Sc2MnIr3Ru6Pt6 (R3m, #160) by ML-DFT (r2SCAN) → Drude plasma frequency 3.6 eV
Mg6Zr2AlIn2Ge3 (Pmmm) by ML-DFT (r2SCAN) → Drude plasma frequency 4.4 eV
Sc4SnGa12 (Im-3m) by ML-DFT (r2SCAN) → Drude plasma frequency 4.4 eV
Hf6CoGa2 (P-62m) by ML-DFT (r2SCAN) → Drude plasma frequency 3.8 eV
MoPt6Au (P4/mmm, #123) by ML-DFT (r2SCAN) → Drude plasma frequency 3.9 eV
MnRu3 (Imm2) by ML-DFT (r2SCAN) → Drude plasma frequency 4.3 eV
Cu2Au6Al (Fmmm) by ML-DFT (r2SCAN) → Drude plasma frequency 7.7 eV
Rh8SbTe2 (C2/m, #12) by ML-DFT (r2SCAN) → Drude plasma frequency 3.0 eV